Surrogate-model predictions for materials that may not exist.

When the junction between PbHfxSn1−xO3 (x = 0.75) and KSbO3 grown on PrScO3(001) is calculated with an ML model of a dielectric-dependent hybrid + spin-orbit coupling (remark: this method failed a lab check), the band offset VBM(PbHf0.75Sn0.25O3) − VBM(KSbO3) is 0.97 eV.
When In(TeO3)F [P2_1/c] is calculated with ML-HSE06, the clamped-ion dielectric permittivity ε(∞) is 3.60.
When O on As's site in CuAs2 [P21/c] is calculated with ML-HSE06 (remark: further charges may be stable), the (0/+) thermodynamic transition level above the valence band edge is 0.26 eV.
When Cu3Sr3(AsO4)4 [P2_1/c] is calculated with ML-r²SCAN, the predicted E_gap is 1.54 eV.
We ran ML-r²SCAN+rVV10 on Hg/Zn site exchange in ordered Hg0.5Zn0.5S [I-42d] (charge: 0) and found that its site-exchange energy for two neighboring atoms is 0.13 eV.
We ran ML-HSE06 on potassium molybdenum tin sulfide (K2Mo6Sn3S3) [P-3] and found that its predicted E_gap is 0.00 eV.
When a MgIr2 contact on ZnSe(001) is calculated with ML-r²SCAN with HSE06 band edges (remark: this method failed a lab check), the n-SBH is 0.98 eV.
When amorphous SiO2/HfO2 with an oxide layer of 50% Ta and 50% Sr is calculated with ML-r²SCAN (remark: a learned potential made the glass; this method failed a lab check; the HfO2 is largely crystalline), the V_t shift is -0.656 V.
When PtMg on amorphous Al2O3 is calculated with ML-r²SCAN (remark: a learned potential made the glass), the work per unit area to separate the interface without relaxation is 1.92 J m-2.
We ran ML-r²SCAN with HSE06 band edges on the Ho vacancy in HoTaTi2Nb2O13 [Fdd2] (Δμ at the growth limit of lowest defect ΔH_f) (remark: further charges may be stable) and found that its E_form (E_F at midgap) is 2.93 eV.
We ran ML-r²SCAN+rVV10 on Rb2Se [Fm-3m] (remark: without LO-TO splitting) and found that its top zone-centre optical mode is 111 1/cm.
When the V-Sc compound V5Sc3 [P4/mmm] is calculated with ML-r²SCAN, the predicted E_gap is 0.00 eV.